Estimated by a model fitted to DFT

Titanium at a zirconium site paired with yttrium in place of one zirconium atom in HfZrO4 (Pc) (an ordered alloy) was studied in ML-HSE06, where its binding energy (positive if they attract) (Ti_Zr(0) + Y_Zr(-1) → Ti_Zr–Y_Zr(-1)) equals 0.12 eV.
Within ML-HSE06, a complex of tellurium at a carbon site and a fluorine atom at an interstitial site in 4H-SiC (P63mc) is found to have a charge-conserving binding energy for Te_C(+2) + F_i(-1) → Te_C–F_i(+1) of 1.42 eV.
As on Zr's site next to Cl on O's site in ZrSiO4 (I41/amd) was studied in ML-estimated HSE06, where its binding energy of the +2 complex equals 0.45 eV.
Substitutional Sn on the Al site with the W-on-Al substitution as its nearest neighbour in α-Al2O3 was studied in surrogate HSE06, where its complex binding energy, Sn_Al(+1) + W_Al(+3) → Sn_Al–W_Al(+4) equals -1.41 eV.
Within ML-HSE06, the O_i defect directly beside the K_i defect in α-quartz SiO2 is found to have a pair binding energy at total charge +2 of -0.76 eV.
Within ML-HSE06, the C_La-O_i pair in hexagonal La2O3 (remark: shallow levels aren't counted) is found to have a +1/-1 thermodynamic level (from VBM) of 1.68 eV.
A Cu atom occupying a Ga site next to a Ni_Ga substitution in wurtzite GaN (P63mc) was studied in surrogate HSE06, where its fixed-charge binding energy for Cu_Ga(-1) + Ni_Ga(0) → Cu_Ga–Ni_Ga(-1) equals 0.4 eV.
Within estimated HSE06, the Te_O-V_Hf complex in polar orthorhombic HfO2 (remark: shallow levels aren't counted) is found to have a -2/-4 charge-state transition energy above the VBM of 3.32 eV.
C on the O sublattice as a nearest neighbour of the O vacancy in tetragonal SnO was studied in ML-HSE06, where its pair binding energy at total charge 0 equals 0.55 eV.
Within ML-predicted HSE06, substitutional Na on the In sublattice paired with O replacing an In atom in bixbyite In2O3 (remark: shallow levels aren't counted) is found to have a +2/+1 level below the conduction band minimum of 2.17 eV.
Substitutional B on the Ga site in the first coordination shell of substitutional Mg on the Zn site in InGaZnO4 (P2/m) (an ordered alloy) was studied in ML-predicted HSE06 (remark: shallow levels aren't counted), where its +1/0 level relative to the VBM equals 0.26 eV.
Interstitial Cr immediately neighbouring substitutional As on the B site in cubic BAs (F-43m) was studied in ML-HSE06 (remark: shallow levels aren't counted), where its transition level above valence band (+2/+1) equals 0.76 eV.
Migration of interstitial tantalum in YOF (R-3m) (rhombohedral, charge +5) was studied in estimated HSE06, where its diffusion barrier equals 2.73 eV.
Within ML-estimated r2SCAN, substitutional Ba on the Ni sublattice diffusing with a Ni vacancy in orthorhombic NiSi is found to have an energy barrier for diffusion (excluding formation) of 2.73 eV.
Within surrogate HSE06, Sb occupying one Cd site adjacent to the Si-on-Te substitution in zinc-blende CdTe (F-43m) is found to have a binding energy with the Fermi level at the conduction band's bottom of 0.99 eV.
Within estimated HSE06, a complex of P at a Zn site and interstitial Be in B4 ZnO is found to have an energy lowering upon pairing, P_Zn(+1) + Be_i(+2) → P_Zn–Be_i(+3) of -0.72 eV.
A single S atom replacing N adjacent to substitutional Ag on the B site in bulk hexagonal BN was studied in surrogate HSE06, where its binding energy associated with Ag_B(-2) + S_N(+1) → Ag_B–S_N(-1) equals 3.2 eV.
Within ML-predicted HSE06, a complex of Au substituting for Si and an extra, interstitial Ni atom in diamond cubic Si (Fd-3m) (remark: shallow levels aren't counted) is found to have a transition level below conduction band (0/-1) of 0.53 eV.
Within ML-predicted HSE06, the 1NN complex of a single Be interstitial with Mn at an interstitial site in zinc-blende SiGe (an ordered alloy) is found to have a binding energy associated with Be_i(0) + Mn_i(0) → Be_i–Mn_i(0) of 0.68 eV.
Within ML-predicted HSE06, a Cu atom at an interstitial site beside Al in place of one Sn atom in rutile SnO2 is found to have a Fermi-level-dependent binding energy at mid-gap of 1.55 eV.
The N_O-Na_i pair in bixbyite Y2O3 was studied in estimated HSE06, where its binding energy for N_O(+4) + Na_i(+1) → N_O–Na_i(+5) equals -0.86 eV.
The nearest-neighbour pair of one Mn atom in an interstitial position and the N vacancy in Si2N2O (Cmc21) was studied in ML-predicted HSE06, where its fixed-charge binding energy for v_N(-1) + Mn_i(0) → v_N–Mn_i(-1) equals 2.58 eV.
Within ML-predicted HSE06, a nearest-neighbor pair of interstitial Ni and substitutional Ge on the C sublattice in C (Fd-3m) is found to have a binding energy (attraction positive) for Ge_C(0) + Ni_i(-1) → Ge_C–Ni_i(-1) of 0.63 eV.
An extra N atom between lattice sites and Cl substituting for O on neighbouring sites in rutile TiO2 (P42/mnm) was studied in surrogate HSE06, where its energy lowering upon pairing, Cl_O(+3) + N_i(+3) → Cl_O–N_i(+6) equals -0.07 eV.
A single Ni interstitial paired with the N_O substitutional defect at nearest-neighbour distance in baddeleyite (ZrO2) was studied in ML-predicted HSE06, where its binding energy for N_O(+1) + Ni_i(+2) → N_O–Ni_i(+3) equals 0.43 eV.
Within surrogate r2SCAN, Ta on interstitial sites, q = +1 in Ge (Fd-3m) (diamond-cubic) is found to have a rate-limiting migration barrier of 1.57 eV.
One Sc atom in place of a host In atom next to the As_P substitutional defect in zinc-blende InP was studied in ML-predicted HSE06, where its reaction energy gain for As_P(0) + Sc_In(0) → As_P–Sc_In(0) equals 0.01 eV.
Within surrogate HSE06, substitutional C on the S site as a nearest neighbour of the Cu_i defect in bulk 2H-MoS2 is found to have a binding energy of the -1 complex of 1.96 eV.
Within ML-estimated HSE06, the C_Si-Sr_Si complex in β-Si3N4 is found to have an energy released by the reaction C_Si(0) + Sr_Si(0) → C_Si–Sr_Si(0) of 1.98 eV.
Within ML-HSE06, a complex of a C_N substitution and a Mn_Al substitution in 2H-AlN (remark: shallow levels aren't counted) is found to have a charge transition level (+1/0) below the conduction band minimum of 3.93 eV.
A complex of substitutional Si on the Sr sublattice and substitutional Sn on the Sr sublattice in tetragonal SrTiO3 was studied in surrogate HSE06 (remark: shallow levels aren't counted), where its transition level for +4/+2 relative to the VBM equals 2.58 eV.
Within surrogate HSE06, the As_O-Cu_i complex in rock-salt MgO (remark: shallow levels aren't counted) is found to have a 0/-2 ionization level above the VBM of 6.15 eV.